Estimated by a model fitted to DFT

Compound & Functional & Remark & Result \\
\hline
SrTiO3 (110) [Pm-3m]/MoS2 (0001) [P6_3/mmc] & ML-predicted r2SCAN+rVV10 & - & work of separation per unit area 0.32 J m⁻² \\
NbSb2 (20-1) [C2/m]/GeTe (110) [Fm-3m] & ML-predicted r2SCAN+rVV10 & this method failed a lab check: work of separation & work of separation per unit area 0.56 J m⁻² \\
Ru2Si (100) [Pnma]/SrMg2Sb2 (0001) [P-3m1] & ML-predicted r2SCAN+rVV10 & this method failed a lab check: work of separation & work of separation per unit area 2.36 J m⁻² \\
zircon-structured ZrSiO4 (101)–Sr (001) interface & ML-predicted r2SCAN+rVV10 & this method failed a lab check: a work of adhesion's change between two substrates & interface separation energy 1.39 J m⁻² \\
Fe (111) [Im-3m]/SiO2 (001) [I-42d] & ML-predicted r2SCAN+rVV10 & this method failed a lab check: work of separation & work of separation per unit area 2.19 J m⁻² \\
TiAlN2 (001) [P4/mmm] [rock salt (100)]/InSe (0001) [P6_3/mmc] & ML-predicted r2SCAN+rVV10 & this method failed a lab check: work of separation & work of separation per unit area 0.83 J m⁻² \\
CsF (110) [Fm-3m]/LiAlSi (110) [F-43m] & ML-predicted r2SCAN+rVV10 & - & work of separation per unit area 0.81 J m⁻² \\
Fm-3m Al(111) on Fddd RuAl2(111) & ML-predicted r2SCAN+rVV10 & this method failed a lab check: work of separation & work of separation per unit area 2.19 J m⁻² \\
BaSnO3 (100) [Pm-3m]/CaAgAs (10-10) [P-62m] & ML-predicted r2SCAN+rVV10 & - & work of separation per unit area 2.37 J m⁻² \\
P-3m1 Sb2Te(0001) on P42/nmc HfO2(001) & ML-predicted r2SCAN+rVV10 & this method failed a lab check: work of separation & work of separation per unit area 0.37 J m⁻² \\
Fd-3m HfW2(111) on F-43m ZnS(110) & ML-predicted r2SCAN+rVV10 & this method failed a lab check: work of separation & work of separation per unit area 2.71 J m⁻² \\
YGe (010) [Cmcm]/Ca (100) [Fm-3m] & ML-predicted r2SCAN+rVV10 & - & work of separation per unit area 1.5 J m⁻² \\
Pm-3m HfRu(110) on P-3m1 CaMg2Sb2(0001) & ML-predicted r2SCAN+rVV10 & this method failed a lab check: work of separation & work of separation per unit area 1.68 J m⁻² \\
Fm-3m Pt(100) on R-3c InBO3(10-11) & ML-predicted r2SCAN+rVV10 & this method failed a lab check: work of separation & work of separation per unit area 1.2 J m⁻² \\
In2O3 (11−20) (corundum type)–Re (0001) interface & ML-predicted r2SCAN+rVV10 & this method failed a lab check: a work of adhesion's change between two substrates & interface separation energy 2.46 J m⁻² \\
V3Si (110) [Pm-3n]/TiB (001) [Pnma] & ML-predicted r2SCAN+rVV10 & - & work of separation per unit area 5.84 J m⁻² \\